ML-r2SCAN+rVV10 gives PtF₄(010)/cubic HfO₂(110) (remark: this method failed a lab check) an ideal work of separation of 1.42 J m-2.
ML-r2SCAN meta-GGA predicts that In₇PC₈S₃₂ (C2) has a shear modulus of 9.3 GPa.
an ML model of a learned potential predicts that amorphous Ga24Si12S34Se30 has a volumetric mass density of 3.29 g cm⁻³.
ML-r2SCAN meta-GGA gives a neutral vacancy on the La sublattice (V(La)) in LaTa₃W₄ (Pm3̄m) (La-rich conditions) an E_form of 1.00 eV.
ML-r2SCAN meta-GGA gives the (211) surface of ZrTi2Zn (P4/mmm) a surface formation energy of 1.87 J m-2.
ML-r2SCAN meta-GGA predicts that AcIn3Ga2S9 (Pc) (at 300 K) has a k_L (no isotope scattering) of 0.80 W/m-K.
ML-r2SCAN with HSE06's shift predicts that amorphous Nb41Hf36Ge23 oxide (remark: a learned potential made the glass; this method failed a lab check) has an estimated band gap energy by the Tauc method of 4.43 eV.
ML-HSE06 with spin–orbit coupling predicts that GaAs0.125P0.875/Zn0.6875Mg0.3125Se on Zn0.125Cd0.875Se(001) (remark: this method failed a lab check) has a valence-band offset (GaAs₀.₁₂₅P₀.₈₇₅ minus Zn₀.₆₈₇₅Mg₀.₃₁₂₅Se) of 0.93 eV.